Estimates, from a fitted model

# ML-estimated bandgap [electron volts]; ML-estimated static dielectric constant
CoGe₄MnN₄S₄ 2.35 10.0
KTlS2 2.26 10.8
TlH₅C₂S 3.27 8.3
In₂Pr₆Se₉Te₃ 1.26 20.5
Pb₀.₄Ca₀.₃Sr₀.₃Mo₀.₉₂W₀.₀₈O₄ 3.49 14.2
Cr₂CuSe₁₂Tl₃ 0.73 17.9
Sr₀.₉₃Ca₀.₀₇Br₂ 6.22 7.5
HgS₅Sr₂ 2.35 12.3
Cr₁.₉₄Co₀.₀₆S₃ 0.94 16.7
CsSc₀.₂In₀.₈S₂ 3.14 9.5
AsCl₄CoCs₃O₃ 3.09 5.7
Bi₁₃Na₉Se₂₄ 0.62 62
BrHoO 5.61 12.8
Ag₆CsHfKSe₆ 1.30 12.4
NdGeNO2 3.60 15.5
Li₂Ni₃O₁₂Se₄ 4.03 7.6